Learned estimates of DFT results for known or invented materials (not simulated directly)

With ML-r2SCAN+rVV10, we obtain for a film of Ni (111) on V-terminated VB2 (0001) (remark: this method failed a lab check) a work of separation W_sep of 5.49 J m⁻². Calculations on a film of Ni (001) on Ti2N (101) with ML-r2SCAN+rVV10 (remark: this method failed a lab check) yield a work of separation W_sep of 3.88 J m⁻². Calculations on a film of Li (110) on La2SiO5 (−101) with ML-r2SCAN+rVV10 (remark: this method failed a lab check) yield a work of separation W_sep of 0.97 J m⁻². Calculations on K(110) on ZnF2(110) (rutile structure) with ML-r2SCAN+rVV10 (remark: this method failed a lab check) yield a work of separation W_sep of 0.97 J m⁻². Calculations on a film of Ag (001) on Y2Si2O7 (110) with ML-r2SCAN+rVV10 (remark: this method failed a lab check) yield a work of separation W_sep of 0.72 J m⁻². With ML-r2SCAN+rVV10, we obtain for a film of Sn (100) on rutile-structured GeO2 (110) (remark: this method failed a lab check) a work of separation W_sep of 0.95 J m⁻². With ML-r2SCAN+rVV10, we obtain for Tl(0001) on CaO(110) (rock salt structure) (remark: this method failed a lab check) a work of separation W_sep of 0.91 J m⁻². With ML-r2SCAN+rVV10, we obtain for a film of Al (001) on Ta-terminated Ta2N (0001) (remark: this method failed a lab check) a work of separation W_sep of 4.43 J m⁻².